Crystal & Method & Remark & Modulus of elasticity in tension [GPa] \\
\hline
melt-quenched amorphous As$_{59}$S$_{23}$Sb$_{18}$ & ML-r²SCAN+rVV10 & a learned potential made the glass & 26.1 \\
amorphous Pt80Mg20 oxynitride with 50% N & ML-r²SCAN+rVV10 & a learned potential made the glass & 97 \\
melt-quenched amorphous Sb$_{47}$Te$_{30}$Ga$_{23}$ & ML-r²SCAN+rVV10 & a learned potential made the glass & 33.8 \\
amorphous Sn12Se61Te27 & ML-r²SCAN+rVV10 & a learned potential made the glass & 16.4 \\
melt-quenched amorphous La$_2$O$_3$-WO$_3$-GeO$_2$-Y$_2$O$_3$ (molar ratio 66.7:20.5:8.5:4.3) & ML-r²SCAN+rVV10 & a learned potential made the glass & 77 \\
melt-quenched amorphous La$_{0.95}$Zr$_{0.05}$O$_{1.31}$N$_{0.15}$ & ML-r²SCAN+rVV10 & a learned potential made the glass & 75 \\
amorphous Si49S21Te30 & ML-r²SCAN+rVV10 & a learned potential made the glass & 29.4 \\
amorphous Hf30Ta28Nb26Y16 oxide & ML-r²SCAN+rVV10 & a learned potential made the glass & 105 \\
amorphous B74Si26 oxide & ML-r²SCAN+rVV10 & a learned potential made the glass & 31.7 \\
amorphous S85N15 oxide & ML-r²SCAN+rVV10 & a learned potential made the glass & 42.0 \\
melt-quenched amorphous Al$_2$O$_3$-BaO-SiO$_2$ (molar ratio 46:30.7:23.4) & ML-r²SCAN+rVV10 & a learned potential made the glass & 81 \\
melt-quenched amorphous ZnO-ZrO$_2$-HfO$_2$ (molar ratio 64:19:17) & ML-r²SCAN+rVV10 & a learned potential made the glass & 108 \\